Approximate values from a learned model:

ML-r2SCAN+rVV10 gives P63/mmc K3As(0001) on P63mc ZnO(11-20) (remark: this method failed a lab check) an ideal work of separation of 0.87 J m⁻².
an ML model of a dielectric-dependent hybrid with spin–orbit coupling gives the interface of β-(InxGa1−x)2O3 (x = 0.25) with β-Al0.5In0.25Ga1.25O3, strained to β-Al0.5Ga1.5O3 (001) (remark: this method failed a lab check) a valence band discontinuity ΔEv (positive if higher in β-In0.5Ga1.5O3) of 0.08 eV.
ML-HSE06 hybrid DFT gives Sr(SH)2·2H2O (C2/m) an ion-clamped dielectric constant of 2.79.
ML-r2SCAN+rVV10 gives a-GeO2-SiO2 (molar ratio 79:21) (remark: a learned potential made the glass) a density of 3.33 g cm⁻³.
ML-r2SCAN meta-GGA predicts that K in Mo at 600 K has a ΔG_seg (bulk → GB) of -2.28 eV.
ML-r2SCAN+U gives the (10-1) surface of Mg4TiIn2Ga4O15 (Pm) (from the bulk band edges) an ionization potential of 6.63 eV.
ML-r2SCAN meta-GGA gives the (103) surface of SrCu2Sn2 (P4/nmm) a work function of 3.84 eV.
ML-r2SCAN meta-GGA predicts that TlHPO3 (P2_1/c) has an electronic part of the relative permittivity at the r²SCAN level of 3.22.
ML-r2SCAN meta-GGA predicts that the Pb_Ga–Ga_Pb double antisite in PbGa4O7 (C2/c) (charge: 0) has a swap energy ΔE_swap for two nearby atoms of 1.92 eV.
ML-r2SCAN+U, with HSE06's ε∞ predicts that LaGdCuHfO6 (P2_1) has an ε(0) of 26.7.
ML-r2SCAN+rVV10 gives C12H8MnBr2O4 (C2/c) (remark: without LO-TO splitting) a highest Γ-point phonon frequency of 3295 cm-1.
ML-r2SCAN meta-GGA gives La6SbS5 (C2/m) an intraband plasma frequency of 3.79 eV.
ML-r2SCAN+rVV10 with HSE06 band edges gives Co2FeSi(110) on top of AgGaTe2(110) (remark: this method failed a lab check) an electron Schottky barrier of 0.17 eV.
ML-r2SCAN meta-GGA predicts that the (001) surface of Y2MnAlC (P4/mmm) has a work function of 3.60 eV.
ML-r2SCAN meta-GGA predicts that HoVSn (P3) has a G of 46.3 GPa.
ML-r2SCAN with hybrid band edges predicts that the amorphous TixZr1−xO2 (x = 0.9)/GaN insulator-semiconductor interface (remark: a learned potential made the glass; this method failed a lab check) has a conduction band offset (Ti0.9Zr0.1O2 minus GaN) of 0.62 eV.
ML-r2SCAN+rVV10 with HSE06 band edges gives monolayer phosphorene on Sn(101) (remark: this method failed a lab check) an electron Schottky barrier of 0.46 eV.
ML-r2SCAN+rVV10 with HSE06 band edges predicts that Mn on In's site in In2AlSb3 (I-4m2) (remark: further charges may be stable) has a (0/−) charge transition level above the VBM of 0.11 eV.
ML-r2SCAN meta-GGA predicts that Y3Al on amorphous ZrO2 with 2 O/nm² between them (remark: a learned potential made the glass; this method failed a lab check) has an eWF of 3.51 eV.
an ML model of a learned potential predicts that a-Ga0.71Y0.22Ti0.07O1.14N0.27 has a density of 4.59 g cm⁻³.
ML-r2SCAN meta-GGA gives BaCaSi (Pnma) an orientation-averaged linear expansion coefficient α(300 K) of 13.9 ppm/°C.
ML-r2SCAN+rVV10 predicts that Cu2CdSnS4 (I-42m) (remark: without LO-TO splitting) has a highest Γ-point phonon frequency of 347 cm-1.
ML-r2SCAN+rVV10 with HSE06 band edges gives PtCoO2(0001) on top of CaF2(110), lattice match 2 (remark: this method failed a lab check) an electron Schottky barrier of 3.12 eV.
ML-HSE06 with spin–orbit coupling gives the interface of AlxGa1−xP (x = 0.6875) with GaAs1−xSbx (x = 0.5), strained to GaAs (001) (remark: this method failed a lab check) a conduction band discontinuity ΔEc (positive if higher in GaAs0.5Sb0.5) of 0.38 eV.